A fitted model's guesses (not first-principles results).

With ML-r²SCAN with spin–orbit coupling, we obtain for InLiS3O6F4 in Pnma a SOC-induced conduction-band spin splitting of 0.0 meV.